Estimated by a model fitted to DFT

[surrogate r²SCAN+rVV10] Pm-3m ScPt(110) on R-3m CaCN2(01-12) (remark: this method failed a lab check: work of separation): work of separation = 1.07 J/m²
[surrogate r²SCAN+rVV10] Pm-3m Sc3InN(111) on Pm-3n Nb3Ge(111): work of separation = 2.89 J/m²